Surrogate-model predictions

Crystal	Symmetry	Case	Method	Remark	Result
c-boron nitride	-	pair made of an As-for-B substitution and an Ag-for-B substitution	ML-predicted DFT-HSE06	shallow levels aren't counted	charge-state transition level (2+/+) under the CBM 5.54 eV
IGZO	No. 10	pair made of an O vacancy defect and a Nb-for-Zn substitution, an ordered alloy	estimated DFT-HSE06	shallow levels aren't counted	charge-state transition level (5+/3+) under the CBM 1.29 eV
MgO	Fm-3m	Li on Mg's site next to Sr on Mg's site	estimated DFT-HSE06	shallow levels aren't counted	charge-state transition level (2+/+) under the CBM 6.53 eV
alpha-gallium nitride	-	pair made of an Y-for-Ga substitution and a C-for-N substitution	ML-predicted DFT-HSE06	shallow levels aren't counted	charge-state transition level (0/-) under the CBM 1.8 eV